crystal & space group & case & functional & remark & result \\
\hline
non-crystalline Hf–Si–O–N (25.4 at.% Hf, 15.5 at.% Si, 13.6 at.% O and 45.5 at.% N) & - & - & ML-r2SCAN+rVV10 & a learned potential made the glass & Young's modulus E 175 GPa \\
amorphous Al61Sb39 oxide & - & - & an ML model of a learned potential & - & ρ 3.84 g/cm^3 \\
Te₂O₃F₂ & P1̄, no. 2 & N-for-O substitution & ML-HSE & further charges may be stable & (0/-) CTL above the VBM 1.43 eV \\
Ce2MgSrTe5 & Cmc21 & La on Sr's site & ML-HSE & further charges may be stable & (+/0) CTL above the VBM 1.59 eV \\